Approximate values from a learned model for possibly hypothetical materials (not calculations)

Task: estimate the ML-r²SCAN result for RhZn₂Al₆Sc₂ (R3̄m).
Answer: bulk modulus K 104 GPa

Task: estimate the ML-r²SCAN result for CuAl2 on 3C-SiC(110).
Answer: interface energy 2.06 J/m²

Q: What does ML-r2SCAN+U and PBEsol+U give for Fe₂Li₃Na₃F₁₂ (Ia3̄d)?
A: The high-frequency dielectric constant is 2.13.

Task: estimate the ML-r²SCAN result for Ce13Al3N16 (R3m).
Answer: predicted band gap Eg 0.00 eV

Task: estimate the ML-r2SCAN with HSE06's shift result for a-HfTiNbTaOx (Hf:Ti:Nb:Ta = 62:16:12:10) (remark: a learned potential made the glass; this method failed a lab check).
Answer: predicted optical gap E_opt from Tauc extrapolation 4.30 eV

Q: What does ML-r²SCAN give for the amorphous SiO₂/HfO₂ interface modified by an oxide layer of 75 at.% Yb and 25 at.% V on a cation basis (remark: a learned potential made the glass; this method failed a lab check; the HfO2 is largely crystalline)?
A: The Vth change is -0.156 V.

Q: What does ML-r2SCAN+rVV10 with HSE06 band edges give for R-3m KHoS2(0001) on Pbcm CaNb2O4(100), fit 2 (remark: 4f levels left out)?
A: The band offset VBM(film) − VBM(substrate) is -1.33 eV.

Q: What does ML-r²SCAN give for Sn₂Zr₆N(112̄0) surface (P6₃cm)?
A: The vacuum work function is 3.60 eV.

Task: estimate the ML-r²SCAN result for Ca2CuGe6 (C2/m).
Answer: predicted band gap Eg 0.00 eV

Q: What does ML-r2SCAN+rVV10 with HSE06 band edges give for a PtSn₂(110)/SnS(100) Schottky contact (remark: this method failed a lab check)?
A: The Schottky barrier to the conduction band is 0.71 eV.

Task: estimate the ML-HSE06+SOC result for the InAlP (In content 81.25%)–GaPSb (Sb content 93.75%) heterointerface, (001) orientation, at the in-plane lattice constant of GaAs (remark: this method failed a lab check).
Answer: band offset CBM(second layer) − CBM(first layer) 0.05 eV

Task: estimate the ML-r2SCAN+rVV10 result for amorphous Ca89Si6Na5 oxide (remark: a learned potential made the glass).
Answer: density (d) 2.90 g/cm^3

Q: What does ML-r²SCAN give for FePtLiO₄(103) surface (Imma)?
A: The ionization potential is 5.26 eV.

Task: estimate the ML-r2SCAN+rVV10 result for PbNb₂P₆O₂₂ (R3̄).
Answer: bulk modulus K 49.3 GPa

Task: estimate the ML-r²SCAN result for ordered Sc₀.₇₅In₀.₂₅N(0001) surface (P6₃/mmc).
Answer: ionization potential 4.44 eV

Q: What does ML-r2SCAN with HSE06 band edges give for Ni on Cu's site in Cu10Te4S13 (Cm) (in the growth that favours it most) (remark: further charges may be stable)?
A: The defect formation energy at mid-gap is 0.63 eV.

Q: What does ML-HSE06 give for a-Ta-Si-Mg-O-N (cation ratio Ta:Si:Mg = 46:38:16, N/(N+O) = 0.17) (remark: a learned potential made the glass)?
A: The predicted Eg including tail states is 3.83 eV.

Task: estimate the ML-r2SCAN+rVV10 with HSE06 band edges result for P6/mmm TaB2(0001) on P-62m SrP(10-10) (remark: this method failed a lab check).
Answer: Schottky barrier to the conduction band 0.26 eV

Task: estimate the ML-HSE06+SOC result for Si0.6875Ge0.3125/ZnS0.6875Te0.3125 on Si0.5Ge0.5(001) (remark: this method failed a lab check).
Answer: band offset CBM(second layer) − CBM(first layer) 0.36 eV

Q: What does ML-r2SCAN with HSE06 band edges give for a substitutional In impurity at the O site in ordered Ba₀.₅Ca₀.₅O (P1̄) (at the allowed chemical potentials that minimize its formation energy) (remark: further charges may be stable)?
A: The defect formation energy at mid-gap is 2.95 eV.

Task: estimate the ML-r2SCAN with HSE06's shift result for amorphous Mo91Fe9 oxide (remark: a learned potential made the glass; this method failed a lab check).
Answer: predicted optical gap E_opt from Tauc extrapolation 3.86 eV

Q: What does ML-r2SCAN+rVV10 give for Fm-3m PrH2(110) on P63/mmc MoS2(0001) (remark: this method failed a lab check)?
A: The interface separation energy is 1.02 J/m².

Task: estimate the ML-r²SCAN result for the ZnSe(110)/LaB₆ interface.
Answer: interface energy 0.81 J/m²

Task: estimate the ML-r2SCAN+rVV10 with HSE06 band edges result for H at an interstitial site in CaAs (P6̄2m) (at the allowed chemical potentials that minimize its formation energy) (remark: further charges may be stable).
Answer: defect formation energy at mid-gap 0.74 eV

Q: What does ML-r²SCAN give for CrCe₆Si₂S₁₄ (P1)?
A: The total (electronic + ionic) dielectric constant is 17.2.

Task: estimate the ML-r²SCAN result for the InAs(110)/Hf₅Si₃ interface.
Answer: interface energy 0.41 J/m²

Task: estimate the ML-r2SCAN+rVV10 result for Be₃ZnTe₄(0001) surface (P3m1).
Answer: ionization potential 5.16 eV

Q: What does ML-r2SCAN+rVV10 give for a neutral O-site vacancy in SrFe₄V₂O₂₄Se₄ (P1) (O-rich limit)?
A: The defect formation enthalpy ΔHf is 1.22 eV.

Task: estimate the ML-r2SCAN+rVV10 with HSE06 band edges result for a film of Pt(001) on LiYF₄(101).
Answer: Schottky barrier to the conduction band 5.20 eV

Task: estimate the ML-r²SCAN result for CuZr₇O₁₆(001) surface (P2/m).
Answer: r²SCAN ΔE_ads(F) 1.07 eV

Task: estimate the ML-r²SCAN result for PrNaP₂S₆ (Cm) (remark: without LO-TO splitting).
Answer: maximum zone-center phonon frequency (no LO-TO splitting) 607 cm^-1

Q: What does ML-r2SCAN with hybrid band edges give for amorphous NdInO₃ deposited on Si (remark: a learned potential made the glass; this method failed a lab check; 4f levels left out)?
A: The conduction band offset (insulator relative to the semiconductor) is 0.02 eV.